Surrogate-model predictions

Fm-3m Al(110) on Cmcm ScGe(001)
functional: estimated r2SCAN+rVV10
work of separation per unit area: 1.6 J m⁻²

interface between AgMg(110) and lithium phosphate (110)
functional: estimated r2SCAN+rVV10
remark: this method failed a lab check: a work of adhesion's change between two substrates
interface separation energy: 0.6 J m⁻²

P6/mmm SrAg5(10-10) on C2/c CaGa4O7(100)
functional: estimated r2SCAN+rVV10
remark: this method failed a lab check: work of separation
work of separation per unit area: 2.2 J m⁻²

interface between bismuth(0001) and corundum-type alumina(01$\bar{1}$2)
functional: estimated r2SCAN+rVV10
remark: this method failed a lab check: a work of adhesion's change between two substrates
interface separation energy: 0.4 J m⁻²